Estimates for ideal, clean interfaces

[estimated r2SCAN+rVV10] cubic PbS (100) covered by tetragonal AlGaAs2 (100) [zincblende (110)]: work of separation = 0.52 J/m²
[estimated r2SCAN+rVV10] cubic LaSe (100) covered by bcc K (100): work of separation = 0.29 J/m²